# Approximate values from a learned model for possibly hypothetical materials

Compound, Space group, System, Theory, Remark, Result
MgCa2O3, Cmc21, "neutral Mg vacancy, Mg-rich", ML-r2SCAN, -, defect formation energy 8.63 eV
amorphous Hf39Ti26Al19La16 oxide, -, -, ML-r²SCAN+rVV10, a learned potential made the glass, density (d) 6.53 g cm⁻³
intermetallic Nb₄PtZn₂, No. 71, -, ML-r2SCAN, -, estimated Eg 0.00 eV
MnPd5Si, P4/mmm, -, ML-r2SCAN, -, K0 166 GPa